Rough figures, taken from calculations and perturbed at random

crystal & case & functional & binding energy (positive if they attract) (Fermi level at mid-gap) [eV] \\
\hline
monoclinic HfO2 & Nb_Hf substitution next to the oxygen vacancy & approximate HSE06 & 0.02 \\